# Machine-learning estimates for real and hypothetical materials (not simulated directly)

formula & symmetry & case & theory & remark & result \\
\hline
CuTe$_{5}$Y$_{3}$ & Pbam, orthorhombic & at T = 300 K & ML-r2SCAN & - & isotopically pure lattice thermal conductivity 1.26 W/(m K) \\
orthorhombic perovskite-type CaSnO$_{3}$(001) with a Na(110) overlayer & - & - & ML-r2SCAN+rVV10 & this method failed a lab check & work of separation 1.36 J/m² \\
HgGa2SiP4 & Pmn21 & (230) surface & ML-r2SCAN & - & surface energy 0.66 J/m² \\
Sc4GeN & R-3m & (01-18) surface & an ML model of the study of adsorption in HSE06+D4 (starting from r2SCAN's structures) & - & adsorption energy of N by HSE06+D4 -3.63 eV \\
Ca4MgGe2N6 & Fddd & - & ML-r2SCAN & - & electron effective mass 0.33 electron masses \\
monazite-type LaPO$_{4}$(001) with a La(111) overlayer & - & - & ML-r2SCAN+rVV10 with HSE06 band edges & - & electron barrier 2.03 eV \\
Li$_{2}$RaTe$_{2}$ & I4/mmm, tetragonal & - & ML-r2SCAN+rVV10 & - & bulk modulus 30.7 GPa \\
LuPO$_{4}$ (lutetium phosphate) & C2/m, monoclinic & - & ML-HSE06 & - & electronic permittivity 2.86 \\
InScSe$_{2}$ & R$\bar{3}$m, rhombohedral & Ta-for-Sc substitution & an ML model of the study of a defect (r2SCAN+rVV10, against HSE06's band edges) & further charges may be stable & defect's formation energy in mid-gap, under the growth that favours it 0.95 eV \\
C2/m As2Te3(100) on Pmc21 AlInN2(010) [wurtzite (10-10)] & - & - & ML-r2SCAN+rVV10 & this method failed a lab check & work of separation 0.77 J/m² \\
Li2ZnSnSe4 & Pc & - & ML-r2SCAN, quasi-harmonic to first order & - & mean linear thermal expansion at 300 K by r2SCAN 11.3 10⁻⁶/K \\
Cs7Ta8O24 & R3m & - & ML-r2SCAN & - & formation energy -2.86 eV per atom \\
ZnSiP$_{2}$ (zinc silicon phosphide) & I$\bar{4}$2d, tetragonal & P antisite on the Zn site & ML-r2SCAN with HSE06 band edges & further charges may be stable & transition level above valence band (+1/0) 1.36 eV \\
C6H12Br2N4MgO2 & P21/c & - & ML-r2SCAN+rVV10 & - & formation energy -0.52 eV per atom \\
Ga$_{3}$In$_{2}$S$_{7}$ & P2$_{1}$/m, monoclinic & (100) face, from the bulk band edges & ML-HSE06 & - & ionization energy 6.38 eV \\
single-layer α-In$_{2}$Se$_{3}$ (octahedral In down)/ZrN(100) interface & - & - & ML-r2SCAN+rVV10 with HSE06 band edges & this method failed a lab check & electron barrier -0.46 eV \\